Estimated by a model fitted to DFT

Ta$_2$Se(001)/TaSi$_2$(0001) by surrogate r2SCAN+rVV10 => work of separation 0.89 J/m²
Bi(0001) on an YB-terminated YB$_2$(11$\bar{2}$1) substrate by surrogate r2SCAN+rVV10 (remark: this method has passed no lab check, and failed one on pairs that react) => work of separation 0.98 J/m²
MgPd(111)/ScS(100) by surrogate r2SCAN+rVV10 => work of separation 1.79 J/m²
CaIr$_2$P$_2$(0001)/Na$_2$O(111) by surrogate r2SCAN+rVV10 => work of separation 0.72 J/m²
R-3m LiPb(01-12) on P63/mmc Cd(0001) by surrogate r2SCAN+rVV10 => work of separation 0.84 J/m²
Ir$_3$Si$_4$(100)/SrMg$_2$Bi$_2$(10$\bar{1}$1) by surrogate r2SCAN+rVV10 (remark: this method failed a lab check: work of separation) => work of separation 1.21 J/m²
Fm-3m Pb(100) on Pnma SrGd2O4(001) by surrogate r2SCAN+rVV10 (remark: this method failed a lab check: work of separation) => work of separation 0.58 J/m²
VNi$_3$(001)/PdGa(100) by surrogate r2SCAN+rVV10 => work of separation 3.87 J/m²
Fm-3m Cu(111) on Fm-3m MgS(100) by surrogate r2SCAN+rVV10 (remark: this method failed a lab check: work of separation) => work of separation 0.88 J/m²
Sc$_2$C(10$\bar{1}$0)/KAs(001) by surrogate r2SCAN+rVV10 (remark: this method failed a lab check: work of separation) => work of separation 1.12 J/m²
Ni$_2$Si(100)/Mo$_5$Ge$_3$(110) by surrogate r2SCAN+rVV10 => work of separation 3.99 J/m²
ferroelectric orthorhombic HfO$_2$(210)/cubic ZrO$_2$(110) by surrogate r2SCAN+rVV10 => work of separation 2.19 J/m²
NiAl(110) on WO3(−101) (monoclinic tungsten trioxide structure) by surrogate r2SCAN+rVV10 (remark: this method failed a lab check: a work of adhesion's change between two substrates) => work of separation 0.96 J/m²
P42/mnm MoO2(100) on P4/nmm LaCuOS(001) by surrogate r2SCAN+rVV10 (remark: this method failed a lab check: work of separation) => work of separation 0.81 J/m²
Ru(10$\bar{1}$0)/PtSi(011) by surrogate r2SCAN+rVV10 => work of separation 3.8 J/m²
rock-salt NbN(100)/MoB$_2$(10$\bar{1}$4) by surrogate r2SCAN+rVV10 => work of separation 2.8 J/m²